Machine-learning estimates, not calculations

{"formula": "bulk 2H-tungsten disulfide", "case": "Ge hopping between interstitial positions, net charge 0", "xc": "surrogate DFT-r2SCAN", "migration barrier [eV]": 0.97}